1. Ca3Si2SnOs2Pd in P3m1: ML-r²SCAN rms electron group velocity at EF 4.23 ×10⁵ m/s
2. BaRa₂K₂O₄ in R3̄m: ML-HSE predicted smallest direct gap 3.23 eV
3. La6Mg5As in Cmmm: ML-r²SCAN imaginary part of the interband dielectric function at 1.5 eV 28.0
4. Cu₃S₂ in C2/c: ML-r²SCAN hyperbolic bandwidth 0.058 eV
5. ReCs₂F₆ in P3̄m1: ML-HSE n 1.523
6. NiCr3O6 in P21: ML-r2SCAN+U ρ 5.29 g/cm³
7. HfTi3Co8Sb4 in Cm: ML-r²SCAN magnetization M 0.381 μB per atom
8. In₂AsP in I4̄2d, V_As (q = 0), As-rich conditions: ML-r²SCAN net magnetic moment change Δμ 0.92 μ_B